Estimated by a model fitted to DFT

Pnma PdSi(011) on Cmcm ScSi(001) by ML-estimated r2SCAN+rVV10 → work of separation (WoS) 2.15 J/m2
Cmcm CrB(010) on P4/nmm BaHI(001) by ML-estimated r2SCAN+rVV10 (remark: this method failed a lab check: work of separation) → work of separation (WoS) 0.73 J/m2